Estimated by a model fitted to DFT

According to estimated r2SCAN+rVV10, cubic FeRh (100) with a hexagonal HfB$_2$ (10$\bar{1}$1) overlayer has a W$_{sep}$ of 5.2 J m⁻².
According to estimated r2SCAN+rVV10, tetragonal Sr$_2$ZnN$_2$ (001) with a kesterite Cu$_2$ZnSnS$_4$ (100) overlayer has a W$_{sep}$ of 0.7 J m⁻².
At the estimated r2SCAN+rVV10 level, rhombohedral B$_6$As (10$\bar{1}$1) with a c-BN (110) overlayer shows a W$_{sep}$ of 1.3 J m⁻².
At the estimated r2SCAN+rVV10 level, rhombohedral LaCuO$_2$ (01$\bar{1}$2) with a cubic CuI (100) overlayer shows a W$_{sep}$ of 0.6 J m⁻².
At the estimated r2SCAN+rVV10 level, orthorhombic HfSi (210) with a rhombohedral LiPb (01$\bar{1}$2) overlayer shows a W$_{sep}$ of 1.4 J m⁻².
According to estimated r2SCAN+rVV10, tetragonal BaTiO$_3$ (110) with a fcc Ac (100) overlayer (remark: this method failed a lab check: work of separation) has a W$_{sep}$ of 1.6 J m⁻².
At the estimated r2SCAN+rVV10 level, monoclinic HfZrO$_4$ (001) [ferroelectric hafnia (100)] with a tetragonal MoSi$_2$ (001) overlayer (remark: this method failed a lab check: work of separation) shows a W$_{sep}$ of 1.7 J m⁻².
At the estimated r2SCAN+rVV10 level, tetragonal Y$_2$BiO$_2$ (101) with an AlB2-type YSi$_2$ (11$\bar{2}$0) overlayer shows a W$_{sep}$ of 1.2 J m⁻².
According to estimated r2SCAN+rVV10, Pm-3m NbRh3(100) on Pnma IrGe(011) has a W$_{sep}$ of 3.8 J m⁻².
At the estimated r2SCAN+rVV10 level, trigonal CaI$_2$ (0001) with a cubic LaB$_6$ (111) overlayer (remark: this method failed a lab check: work of separation) shows a W$_{sep}$ of 0.3 J m⁻².
At the estimated r2SCAN+rVV10 level, P63/mmc BaAgP(10-10) on F-43m AlSb(100) shows a W$_{sep}$ of 1.3 J m⁻².
According to estimated r2SCAN+rVV10, tetragonal ScVO$_4$ (100) with a rhombohedral Sr$_2$NI (0001) overlayer has a W$_{sep}$ of 0.2 J m⁻².
According to estimated r2SCAN+rVV10, the interface between Mg (0001) and Mo-terminated SrMoO$_3$ (001) (remark: this method has passed no lab check, and failed one on pairs that react) has a W$_{sep}$ of 1.5 J m⁻².
At the estimated r2SCAN+rVV10 level, hexagonal CdS (11$\bar{2}$0) with a tetragonal LiOH (001) overlayer shows a W$_{sep}$ of 0.2 J m⁻².
At the estimated r2SCAN+rVV10 level, hexagonal C (0001) with a β-W (110) overlayer shows a W$_{sep}$ of 0.9 J m⁻².
At the estimated r2SCAN+rVV10 level, hexagonal CrSi$_2$ (10$\bar{1}$0) with a fcc Cu (111) overlayer (remark: this method failed a lab check: work of separation) shows a W$_{sep}$ of 3 J m⁻².